Crystal, Symmetry, System, Functional, Remark, Ionization potential (IP) [eV]
lithium antimonate (LiSbO₃), "R3̄, no. 148", "(101̄4) surface, from the bulk band edges", ML-HSE, -, 9.2
RhAsP, "P2₁/c, no. 14", "(010) surface, from the bulk band edges", ML-HSE, -, 5.7
Ba₃In₂TeO₉, "P3̄c1, no. 165", "(0001) surface, from the bulk band edges", ML-r²SCAN, -, 5.0
MgNiP2S6, P21, "(100) surface, from the bulk band edges", ML-HSE, -, 7.0
Ba₂AlS₄, "P1̄, no. 2", "(100) surface, from the bulk band edges", ML-r2SCAN+rVV10, -, 4.8
C₅H₆O₆U, "P2₁/c, no. 14", "(010) surface, from the bulk band edges", ML-HSE, -, 8.2
Hg2ZnSe3, Cc, "(010) surface, from the bulk band edges", ML-r²SCAN, -, 5.6
thallium trifluoride (TlF₃), "Pnma, no. 62", "(010) surface, from the bulk band edges", ML-r²SCAN, -, 10.3
NaLi₄Mn₂Mo₃H₃O₁₅, "C2/m, no. 12", "(001) surface, from the bulk band edges", ML-r2SCAN+U, -, 5.4
NaPb₂LaSe₄, "P2/m, no. 10", "(001) surface, from the bulk band edges", ML-HSE, -, 4.3
TlLaS₂, "R3̄m, no. 166", "(011̄5) surface, from the bulk band edges", ML-r2SCAN+rVV10, -, 4.6
SrZnNi(PO₄)₂, "P1̄, no. 2", "(010) surface, from the bulk band edges", ML-r2SCAN+U, -, 7.2
ScAl(BO₃)₂, "R3̄, no. 148", "(112̄0) surface, from the bulk band edges", ML-HSE, -, 9.1
KGdMnTe₃, "Cmcm, no. 63", "(331) surface, from the bulk band edges", ML-HSE, -, 5.1
Br₃Al₂Ge₃P₆, "I4̄3m, no. 217", "(211) surface, from the bulk band edges", ML-r²SCAN, -, 5.6
SrAmO₄, "Pbcm, no. 57", "(210) surface, from the bulk band edges", ML-r²SCAN, -, 5.7
AgUS3, R-3, "(10-11) surface, from the bulk band edges", ML-HSE, -, 6.6
HgZn2Se3, Cmc21, "(110) surface, from the bulk band edges", ML-r2SCAN+rVV10, -, 5.7
Sr6NbO8, Fm-3m, "(110) surface, from the bulk band edges", ML-r²SCAN, -, 2.5
KYRuH6, F-43m, "(110) surface, from the bulk band edges", ML-HSE, -, 5.3
Ga₂SnS₂O₂, "P2/c, no. 13", "(001) surface, from the bulk band edges", ML-HSE, -, 6.1
Fe5(NbO4)4, P-1, "(01-1) surface, from the bulk band edges", ML-r2SCAN+U, -, 5.7
NdMgAsO, "P4/nmm, no. 129", "(101) surface, from the bulk band edges", ML-HSE, 4f levels left out, 4.0
AgInTeS, "I2₁2₁2₁, no. 24", "(101) surface, from the bulk band edges", ML-HSE, -, 5.8